A fitted model's guesses for materials that may not exist (not calculations):

Compound  Space group  Theory  Remark  Minimum lattice thermal conductivity [W/(m K)]
MnCo2MoAuN2  P4/mmm  ML-r2SCAN meta-GGA  probably metallic, and in good metals electrons carry most of the heat  1.2